Estimates for ideal, clean interfaces

Formula; Method; Remark; Work of separation [J/m²]
Bi(0001) covered by V3B4(001); estimated r²SCAN+rVV10; -; 1.97
Ca2SiO4(100) covered by fcc Co(110); estimated r²SCAN+rVV10; this method failed a lab check: work of separation; 1.17
Pnma IrGe(001) on P-6m2 ZrTe(11-20); estimated r²SCAN+rVV10; -; 2.19
Ba2ZnAs2(010) covered by Pt(110); estimated r²SCAN+rVV10; this method failed a lab check: work of separation; 2.21
F-43m BP(100) on Fd-3m Si(111); estimated r²SCAN+rVV10; -; 2.8
Sc(0001)–Pb-terminated PbTiO3(100) interface; estimated r²SCAN+rVV10; this method failed a lab check: a work of adhesion's change between two substrates; 1.9
PtAl(110) covered by RhTe(10-10); estimated r²SCAN+rVV10; -; 2.06
K3OI(110) covered by RbLuSe2(10-14); estimated r²SCAN+rVV10; -; 0.25
KSmS2(10-14) covered by Hf5Ge3(10-11); estimated r²SCAN+rVV10; this method failed a lab check: work of separation; 1.49
Sn(101) covered by ScAl3(110); estimated r²SCAN+rVV10; -; 1.89
NbRu(110) covered by HfIr3(100); estimated r²SCAN+rVV10; -; 6.73
Hf5Te4(110) covered by NbAs2(001); estimated r²SCAN+rVV10; -; 1.62